Provenance: each value below was estimated by a machine-learned model emulating the named method, and none was calculated or measured. Some random noise has been added.

Question: For a single titanium interstitial at the SiGe(110) face beneath a layer of Sb (remark: an idealized interface), what is the segregation energy (best interface site versus semiconductor bulk, negative values favour pile-up) in estimated r2SCAN? Answer: about -0.5 eV.
Method: estimated r2SCAN; property: dopant segregation energy (best interface site relative to the semiconductor interior, negative if the interface is preferred); structure: V on SiGe(110) with the boron-on-Si substitution at the interface (remark: an idealized interface); value: -1.01 eV.
In the case of a single selenium atom replacing Si located at the Si(100)/Y₂C boundary (remark: an idealized interface), the interfacial segregation energy (energy at the preferred interface site, taking the semiconductor interior as zero) from estimated r2SCAN is about -2.7 eV.
Estimated r2SCAN puts the segregation energy (negative when the best interface site is more stable than a site inside the semiconductor) for an extra cobalt atom between lattice sites at the buried interface of Nb₃Ge (A15)-covered Si(100) (remark: an idealized interface) at about -1.8 eV.
Entry for a single molybdenum interstitial sitting between the VRh (relaxed from COD 1523175) film and the Si(100) surface (remark: an idealized interface): estimated r2SCAN dopant segregation energy (positive if the dopant prefers the semiconductor interior to every interface site) = about -3.31 eV.
If you need the interface segregation energy (referenced to the dopant inside the semiconductor, negative if the best interface site attracts it) for a single boron atom replacing Si placed at the Mg-on-SiGe(100) interface (remark: an idealized interface), estimated r2SCAN gives -1.06 eV.
The table lists the estimated r2SCAN interfacial segregation energy for the a-HfO₂/Si₃Ge(001) heterointerface hosting an interstitial aluminum atom (remark: an idealized interface; a learned potential made the glass) as -4.0 eV.
With exchange and correlation described by estimated r2SCAN, the interfacial segregation energy for an interstitial vanadium atom at the buried interface of HfSn-covered Si(100) (remark: an idealized interface) is -2.6 eV.
With exchange and correlation described by estimated r2SCAN, the dopant segregation energy for lithium at an interstitial site at the interface of ScRu (relaxed from COD 1523180) on Si(111) (remark: an idealized interface) is about -0.7 eV.
Q: What is the estimated r2SCAN bulk-to-interface transfer energy (dopant energy at the best interface site minus that in the semiconductor) for an interstitial nickel atom at the interface between Mo₃Ge and Si(111) (remark: an idealized interface)? A: about -1.89 eV.
Estimated r2SCAN puts the solute segregation energy (energy with the dopant at its preferred interface site less that with it in the semiconductor) for an interface between ScPd₂Ga and Si(100) containing substitutional nitrogen on the Si site (remark: an idealized interface) at -2.5 eV.
Going by estimated r2SCAN, the segregation energy (minimum dopant energy over interface sites minus its energy within the semiconductor) for an extra manganese atom between lattice sites at the Hf₅Ge₃/SiGe(110) interface (remark: an idealized interface) should be -1.9 eV.
Property: segregation energy; system: the S_Si substitutional defect located at the SiGe(100)/ScSi boundary (remark: an idealized interface); estimated r2SCAN value: -3.60 eV.
The short answer is that the estimated r2SCAN interface segregation energy for niobium at an interstitial site at the interface that SiGe(100) forms with FeB₄ (remark: an idealized interface) is -3.2 eV.
Estimated r2SCAN puts the dopant segregation energy (positive if the dopant prefers the semiconductor interior to every interface site) for the Al_i defect placed at the Pd₅B₂-on-Si(100) interface (remark: an idealized interface) at -3.27 eV.
Modelling Ti on Si(110) with substitutional bismuth on the Si site at the interface (remark: an idealized interface) with estimated r2SCAN, one finds that the bulk-to-interface segregation energy is -1.2 eV.
